Estimates from a network trained on simulations for possibly hypothetical materials (not first-principles results).

Compound, Symmetry, Method, Predicted least direct gap [eV]
BaLaCuS3, Pnma, ML-r2SCAN, 1.37
BaCuTi(AsO₄)₃, "R3c, no. 161", ML-r2SCAN, 1.39